None of the values below was calculated or measured; each is a machine-learned estimate of what the named method would yield. Some random noise has been added.

Q: What is the surrogate HSE06 interstitial-to-cluster binding energy for an extra Au atom between lattice sites held at a vacancy whose nearest neighbours include two Zn in Ge (remark: all defects neutral)? A: about 4.17 eV.
If you need the pair binding energy for Hf at a site normally held by Be and one Ba atom in place of a host Be atom on neighbouring sites in wurtzite BeO (remark: all defects neutral), surrogate HSE06 gives 0.6 eV.
Going by surrogate HSE06, the complex binding energy (sum of the two neutral formation energies minus that of the neutral pair) for the nearest-neighbour pair of As substituting for P and substitutional N on the P site in zinc-blende InP should be 0.6 eV.
Method: surrogate HSE06; property: binding energy (separated minus paired, all defects neutral); structure: the nearest-neighbour configuration of Al at an interstitial site and interstitial Fe in HfSiO4; value: -0.6 eV.
The table lists the surrogate HSE06 binding energy (neutral pair relative to its separate neutral parts, positive if bound) for the 1NN complex of the Cu_B substitutional defect with F on the As sublattice in BAs as about 2.73 eV.
The surrogate HSE06 data give the pairing energy (isolated neutral defects minus neutral pair, positive if bound) for the B_i defect with Ge at a site normally held by La as its nearest neighbour in rhombohedral LaAlO3 as 3.84 eV.
Method: surrogate HSE06; property: binding energy (cost of moving the two defects far apart, all species neutral); structure: one C atom in an interstitial position immediately neighbouring a single Au atom replacing Hf in HfO2 (Pca21); value: about 3.3 eV.
We report the surrogate HSE06 pair binding energy (energy of the isolated neutral defects minus that of the neutral pair) for the nearest-neighbour pair of one Na atom in an interstitial position and P occupying one As site in BAs as about 0.8 eV.
The surrogate r2SCAN prediction for the segregation energy (best interface site versus semiconductor bulk, negative values favour pile-up) of a single Ru interstitial at the Si(110) face beneath a layer of ZrH (remark: an idealized interface) is about -2.79 eV.
For a single Au interstitial in the interfacial region of VGe2 (CrSi2 type)/Ge(110) (remark: an idealized interface), the surrogate r2SCAN segregation energy (dopant energy at the best interface site minus that inside the semiconductor) is -2.7 eV.
When the Au(001)/FeB-type TiSi(110) junction incorporating Cl at a coverage of 0.85 ML (remark: not checked against measurements) is treated with surrogate r2SCAN, the impurity-modified work of separation is 0.2 J/m².
The table lists the surrogate r2SCAN+rVV10 work of separation after relaxation for the Cu(111)/β-gallia-type Ga2O3(010) junction incorporating a sheet density of 1.1e15 C atoms per cm² (remark: this method failed a lab check: a work of adhesion's change between two substrates) as about 0.91 J/m2.
For the work of separation of an interface holding 4.3 H atoms per square nanometre between Ru(0001) and MgGa2O4(001) (spinel structure) (remark: not checked against measurements), surrogate r2SCAN yields 0.6 J/m2.
